Machine-learning estimates, not calculations

{"compound": "bixbyite In2O3", "system": "nearest-neighbor pair of scandium at an indium site and substitutional magnesium on the indium sublattice", "method": "surrogate HSE06", "energy released by the reaction Mg_In(-1) + Sc_In(0) → Mg_In–Sc_In(-1) [eV]": 0.01}
{"compound": "4H-SiC", "system": "substitutional P on the C sublattice beside Ga substituting for C", "method": "ML-estimated HSE06", "complex binding energy for total charge +1 [eV]": 0.11}
{"compound": "zinc-blende InP", "system": "Hf_In-Se_P pair", "method": "ML-HSE06", "binding energy (positive if they attract) (Hf_In(+1) + Se_P(+1) → Hf_In–Se_P(+2)) [eV]": -0.44}
{"compound": "diamond-cubic Ge", "space_group": "Fd-3m", "system": "Zn replacing a Ge atom paired with a vacancy on the Ge site", "method": "estimated HSE06", "charge-conserving binding energy for Zn_Ge(-2) + v_Ge(0) → Zn_Ge–v_Ge(-2) [eV]": 0.99}
{"compound": "zinc-blende ZnS", "space_group": "F-43m", "system": "complex of the Ge-on-Zn substitution and a single Ni interstitial at nearest-neighbour separation", "method": "ML-HSE06", "neutral complex dissociation energy [eV]": 0.44}
{"compound": "zinc-blende Si0.5Ge0.5", "system": "vanadium dopant on a Si site complexed with a B dopant on a Ge site, modeled as an ordered alloy", "method": "surrogate HSE06", "binding energy of the complex (> 0 is attractive) for n-type limit, EF = Ec [eV]": -0.31}
{"compound": "alpha-quartz SiO2", "space_group": "P3221", "system": "Na_i-Na_i complex", "method": "ML-estimated HSE06", "equilibrium binding energy at mid-gap [eV]": -1.08}
{"compound": "beta-Si3N4", "system": "nearest-neighbor pair of Ge replacing a Si atom and Ga at a Si site", "method": "ML-HSE06", "neutral binding energy [eV]": -0.02}
{"compound": "monoclinic HfO2", "system": "Mg_Hf-Si_O complex", "method": "estimated HSE06", "binding energy (Fermi level at mid-gap) [eV]": 3.49}
{"compound": "diamond", "system": "La_C-V_C complex", "method": "surrogate HSE06", "association energy for La_C(+1) + v_C(0) → La_C–v_C(+1) [eV]": 10.17}
{"compound": "α-Al2O3", "space_group": "R-3c", "system": "interstitial C atom directly beside an empty Al lattice site", "method": "ML-estimated HSE06", "stabilization energy of the pair in v_Al(-1) + C_i(+4) → v_Al–C_i(+3) [eV]": 5.38}
{"compound": "zinc-blende GaP", "space_group": "F-43m", "system": "complex of aluminum substituting for gallium and a sodium atom occupying a gallium site", "method": "estimated HSE06", "energy lowering upon pairing, Al_Ga(0) + Na_Ga(-2) → Al_Ga–Na_Ga(-2) [eV]": 0.03}